| formula | space group | functional | r2SCAN-calculated gap in the absence of spin-orbit effects [eV] |
|---|---|---|---|
| AlZn<sub>2</sub>SbO<sub>6</sub> | R3 | ML-r²SCAN | 2.90 |
| C<sub>9</sub>H<sub>7</sub>ClN<sub>2</sub> | P-1 | ML-r²SCAN | 2.86 |